tetragonal Cu6AlSi (copper aluminum silicide) (#123) by ML-DFT-r2SCAN => C_abs/V of a small sphere in water (700–1350 nm) 2.39 μm²/μm³